Machine-learned estimates follow: all values approximate what the named method would give, and none is a calculation or measurement. Some random noise has been added.

With ML-HSE, the association energy for neutral defects (> 0 is attractive) for Co on Zr's site next to Sn on Zr's site in monoclinic ZrO2 (P21/c) is 0.6 eV.
Method: ML-HSE; property: complex binding energy for neutral defects (positive means attraction); structure: a defect pair of Co replacing Ge and an interstitial Fe atom in zincblende Si$_{0.5}$Ge$_{0.5}$ (F$\bar{4}$3m, ordered alloy phase); value: about 1.9 eV.
We consider the palladium-aluminum pair (Pd_i–Al_i) in diamond-cubic germanium, for which the ML-HSE pairing energy for neutral pair from neutral constituents (positive = bound) is 1.07 eV.
Within ML-r²SCAN, the segregation energy (dopant energy at the best interface site minus that inside the semiconductor) for one Al atom in place of a host Si atom at the junction of Pt2Si and Si(110) (remark: an idealized interface) comes to -1.45 eV.
When the Ta_i defect at the boundary between Si(110) and a film of Au (remark: an idealized interface) is treated with ML-r²SCAN, the bulk-to-interface segregation energy is -2.7 eV.
ML-r²SCAN puts the energy of segregation (dopant at the optimal interface site minus dopant in the semiconductor) for substitutional C on the Si site at the boundary between Si(111) and a film of ZrMo2 (remark: an idealized interface) at -0.6 eV.
Method: ML-r2SCAN+rVV10; property: relaxed work of separation (cost per unit area of detaching the film, with the impurity on the more favourable face); structure: the Ga(010)-on-ζ-Fe2N-type W2C(111) interface carrying 1.2e15 Mn atoms per square centimetre (remark: this method has passed no lab check, and failed one on pairs that react); value: 4.52 J/m^2.
The solute segregation energy (energy with the dopant at its preferred interface site less that with it in the semiconductor) that ML-r²SCAN assigns to Al occupying one Si site at the interface between a-Ta0.9Nb0.1O2.5 and Si(001) (remark: an idealized interface; a learned potential made the glass) is -1.3 eV.
The ML-r²SCAN value of the interfacial dopant segregation energy for one Mg atom in place of a host Si atom sitting between the VRh3 film and the SiGe(001) surface (remark: an idealized interface) is about -1.9 eV.
If ML-r²SCAN is used for Cr(110) on bixbyite-type Y2O3(110) with 0.42 ML of H where the two meet (remark: not checked against measurements), the resulting work of adhesion (energy per area to part the interface into relaxed surfaces, leaving the impurity where the energy is lower) is about 1.1 J/m^2.
